Estimated by a model fitted to DFT

Crystal, Method, Remark, Interfacial work of separation [J/m²]
BaAg5 (11-21) (P6/mmm) deposited on InPO4 (011) (Cmcm), ML-estimated r2SCAN+rVV10, this method failed a lab check: work of separation, 1.54
LiPd (10-10) (P-6m2) deposited on SnO2 (100) (P42/mnm), ML-estimated r2SCAN+rVV10, this method failed a lab check: work of separation, 1.8
GaAs (111)B (F-43m) deposited on CaGe2O5 (010) (P-1), ML-estimated r2SCAN+rVV10, -, 0.72
Fm-3m SrO(100) on C2/m ZnV2O6(10-1), ML-estimated r2SCAN+rVV10, -, 0.64
Cmcm TaB(001) on Fm-3m MgO(100), ML-estimated r2SCAN+rVV10, this method failed a lab check: work of separation, 1.61
Zr (0001) (P63/mmc) deposited on ScNi2 (110) (Fd-3m), ML-estimated r2SCAN+rVV10, -, 4.14
NbPd3 (112) (I4/mmm) deposited on Ta4AlC3 (0001) (P63/mmc), ML-estimated r2SCAN+rVV10, -, 4.55
SrZrO3 (101) (Pnma) deposited on SrHfO3 (010) (Pnma), ML-estimated r2SCAN+rVV10, -, 2.97
Cmcm TiSi2(001) on I-4 BAsO4(100), ML-estimated r2SCAN+rVV10, this method failed a lab check: work of separation, 1.56
Fd-3m LuRh2(100) on I4/mmm CaO2(001), ML-estimated r2SCAN+rVV10, this method failed a lab check: work of separation, 3.85
P4/nmm BaHfN2(001) on Fm-3m RbF(100), ML-estimated r2SCAN+rVV10, -, 0.83
ZnS (100) (F-43m) deposited on Sr2Sn (001) (Pnma), ML-estimated r2SCAN+rVV10, -, 1.32
PtTe (0001) (R-3m) deposited on In (101) (I4/mmm), ML-estimated r2SCAN+rVV10, -, 0.71
P-3m1 AgScSe2(0001) on P63/mmc InSe(0001), ML-estimated r2SCAN+rVV10, -, 0.56
Pnma TiSi(001) on P21/c Co2Al9(101), ML-estimated r2SCAN+rVV10, -, 3.36
LaMg (110) (Pm-3m) deposited on ScPtSb (110) (F-43m), ML-estimated r2SCAN+rVV10, this method failed a lab check: work of separation, 2.06
CaO (100) (Fm-3m) deposited on CdSe (10-10) (P63mc), ML-estimated r2SCAN+rVV10, -, 0.56
HfRu (110) (Pm-3m) deposited on Ir (110) (Fm-3m), ML-estimated r2SCAN+rVV10, -, 5.68
Nb3S4 (10-10) (P63/m) deposited on Ni3Si (110) (Pm-3m), ML-estimated r2SCAN+rVV10, -, 2.64
Ni (111) (Fm-3m) deposited on VIr3 (110) (Pm-3m), ML-estimated r2SCAN+rVV10, -, 4.47
LaCd (110) (Pm-3m) deposited on Zr3Te (110) (I-4), ML-estimated r2SCAN+rVV10, -, 2.47
TiAlN2 (001) (P4/mmm) [rock salt (100)] deposited on CoPt (001) (P4/mmm), ML-estimated r2SCAN+rVV10, -, 3.13
V (100) (Im-3m) deposited on Li2AgSb (100) (F-43m), ML-estimated r2SCAN+rVV10, this method failed a lab check: work of separation, 1.98
Fe (110) (Im-3m) deposited on Pd7Se4 (100) (P21212), ML-estimated r2SCAN+rVV10, -, 2.97